Formula & Space group & Method & Static permittivity \\
\hline
Mg3ZnAs8O24 & C2/c & ML-r²SCAN & 9.2 \\
Cu$_{2}$Ga$_{2}$PoS$_{4}$ & P2$_{1}$2$_{1}$2 & ML-r2SCAN and r2SCAN+rVV10 & 11.2 \\
CsAl2TaS6 & I41/a & ML-HSE06 & 9.2 \\
C$_{16}$H$_{16}$N$_{2}$S$_{2}$ & C2 & ML-r²SCAN & 3.91 \\
Fe$_{3}$PbSe$_{2}$O$_{12}$ & Pbcn & ML-r2SCAN+U and HSE06 & 19.4 \\
ScVIr$_{2}$Sb$_{2}$ & Pmn2$_{1}$ & ML-r²SCAN & 27.6 \\
Gd$_{4}$Au$_{2}$O$_{9}$ & Pbcn & ML-r²SCAN & 14.8 \\
Mg$_{3}$AlGaO$_{6}$ & R3m & ML-r²SCAN & 8.0 \\
PdRu$_{2}$O$_{6}$ & C2/c & ML-r²SCAN & 24.6 \\
BeAl$_{2}$Te$_{4}$ & I-4 & ML-HSEsol & 9.0 \\
Pb$_{3}$(BO$_{3}$)$_{2}$ & P-1 & ML-r²SCAN & 15.5 \\
Sr$_{2}$Ge$_{3}$O$_{8}$ & P2$_{1}$/c & ML-r²SCAN & 8.3 \\
Al$_{2}$Ge$_{7}$Se & I-4m2 & ML-r2SCAN and r2SCAN+rVV10 & 14.4 \\
NaPbIO$_{6}$ & P312 & ML-HSE06 & 8.6 \\
Ca$_{6}$Nb$_{2}$O$_{11}$ & P1 & ML-r²SCAN & 17.1 \\
Cu$_{2}$HgSiS$_{4}$ & I-42m & ML-r²SCAN & 13.3 \\
Ag$_{2}$CdSiSe$_{4}$ & I-42m & ML-r2SCAN and r2SCAN+rVV10 & 10.2 \\
AgH$_{3}$Ge$_{5}$O$_{3}$Bi & P-1 & ML-r²SCAN & 10.9 \\
Sr$_{2}$Sn$_{3}$O$_{8}$ & C2/m & ML-r2SCANh & 8.9 \\
C$_{10}$H$_{13}$N$_{3}$O$_{3}$ & P2$_{1}$ & ML-r²SCAN & 3.99 \\
NaCa$_{3}$MgFeGe$_{4}$O$_{14}$ & P1 & ML-r2SCAN+U, with HSE06's ε∞ & 10.4 \\
BiF3 & Cmcm & ML-r2SCAN+U and HSE06 & 38.5 \\
Ti2CdCaO6 & C2/c & ML-r2SCAN+U, with HSE06's ε∞ & 11.2 \\
SrAcScZrO$_{6}$ & C2/m & ML-LDA & 35.9 \\
BaYCo4O7 & Cmmm & ML-r2SCAN0 & 16.4 \\
Ta$_{5}$SbO$_{15}$ & P4/n & ML-r2SCAN+rVV10 & 36.5 \\
LaTbGdLuO$_{6}$ & Cc & ML-r2SCANh & 23.0 \\
Sr$_{9}$Ca$_{3}$Cr$_{4}$Co$_{4}$O$_{24}$ & C2/m & ML-r2SCAN+U and HSE06 & 17.4 \\
CrP2WO11 & I41/a & ML-r²SCAN & 14.0 \\
MgCr$_{9}$Ni$_{3}$WO$_{21}$ & R-3 & ML-r2SCAN+U and HSE06 & 11.7 \\
CaGa$_{4}$O$_{8}$ & P-1 & ML-r2SCAN+U and HSE06 & 10.7 \\
ZrWO$_{4}$ & I4$_{1}$/a & ML-r²SCAN & 31.7 \\